Every entry in this file is a machine-learned estimate of what the listed functional would return, not a calculated or measured result. Some random noise has been added.

ML-estimated DFT-r2SCAN puts the best-site segregation energy for interstitial Pt at the boundary between Si(110) and a film of Pt (fcc) (remark: an idealized interface) at -2.1 eV.
ML-estimated DFT-HSE06 predicts the binding energy (positive if they attract) (between neutral defects) for an interstitial Cu atom adjacent to an interstitial F atom in 4H-silicon carbide to be 2.8 eV.
For a system consisting of a layer of CuPd(110) on a substrate of PdCoO₂(011̄2) with 3/4 ML of B sandwiched between them (remark: not checked against measurements), the ML-estimated DFT-r2SCAN work of separation (relaxed separated slabs minus the joined interface, per unit area, with the impurity on its preferred side) is about 2.4 J m-2.
Question: For Mn in an interstitial position complexed with substitutional Sb (Mn_i–Sb_Ge) in diamond-cubic germanium, what is the pairing energy for neutral pair from neutral constituents (isolated defects minus complex) in ML-estimated DFT-HSE06? Answer: about 0.22 eV.
According to ML-estimated DFT-r2SCAN, the segregation energy (final minus initial energy as the dopant leaves the semiconductor interior for the best interface site) for the O interstitial at the interface between NbSi₂ (CrSi2 type) and SiGe(001) (remark: an idealized interface) equals -1.5 eV.
Next is the complex formed by substitutional zinc on the silicon site and substitutional lanthanum on the silicon site in zinc-blende SiGe (F-43m, an ordered alloy), where ML-estimated DFT-HSE06 puts the binding energy (positive if they attract) (between neutral defects) at 1.07 eV.
Estimated relaxed adhesion energy (work per area to split the interface, minimized over which surface keeps the impurity) for Pt(111) on La₂O₃(0001) with 9.6e14 B atoms per square centimetre where the two meet (remark: not checked against measurements) (ML-estimated DFT-r2SCAN): about 2.12 J m-2.
Result for the nearest-neighbour configuration of a vacancy on the Mo sublattice and a single Ni adatom in 1L-MoSe₂, ML-estimated DFT-HSE06 level, neutral-pair binding energy (positive when the pair is more stable than its separate neutral parts): 4.21 eV.
Based on ML-estimated DFT-HSE06, the binding energy (positive if they attract) (between neutral defects) for a Nb_i-Te_Ge pair in diamond-cubic Ge (Fd-3m) is estimated at 0.86 eV.
The entry for the Mn_i defect at the interface that Si(111) forms with Hf₅Ge₃ (Mn5Si3 type) (remark: an idealized interface) records the ML-estimated DFT-r2SCAN best-site segregation energy (interface minus semiconductor interior) as about -3.53 eV.
Question: For Cu(111) deposited over C at a dose of 1.1e15 cm^-2 on MoB₂(101̄4) (remark: this method has passed no lab check, and failed one on pairs that react), what is the work of separation (relaxed, with the impurity staying on whichever surface gives the lower energy) in ML-estimated r2SCAN+rVV10? Answer: 1.99 J m-2.
For the Cd-vacancy pair (Cd_Si–v_Ge) in zinc-blende Si0.5Ge0.5 (alloy with ordered site occupancy), we find the ML-estimated DFT-HSE06 E_bind for neutral defects (energy cost of separating the pair) to be 2.0 eV.
System: a Ru_Si-Ni_Si pair in diamond cubic Si (Fd-3m); functional: ML-estimated DFT-HSE06; binding energy (positive if they attract) (between neutral defects): 0.7 eV.
The entry for the Ru_i–La_Ti complex in anatase titanium dioxide (I4_1/amd) records the ML-estimated DFT-HSE06 association energy (energy released on pairing) for neutral pair from neutral constituents as 3.7 eV.
For an interstitial B atom next to a substitutional Pt dopant (B<sub>i</sub>–Pt<sub>C</sub>) in diamond (carbon), the binding energy (positive if they attract) (between neutral defects) at the ML-estimated DFT-HSE06 level of theory is 4.69 eV.
The ML-estimated DFT-r2SCAN functional places the interface segregation energy (lowest-energy interface site minus semiconductor bulk site) for an interface between V and Si(110) containing S on the Si sublattice (remark: an idealized interface) at about -2.7 eV.
The E_bind (neutral defects, > 0 is attractive) obtained with ML-estimated DFT-HSE06 for interstitial Li next to interstitial S in CuAu-I ordered InGaAs2 (P-4m2, an ordered alloy) is about 0.54 eV.
Estimated binding energy (positive if they attract) (between neutral defects) for a pair made of Cd incorporated on the Hf sublattice and Ti in an interstitial position (Cd_Hf–Ti_i) in monoclinic HZO (HfZrO4) (Pc, no. 7, an ordered alloy) (ML-estimated DFT-HSE06): about 6.7 eV.
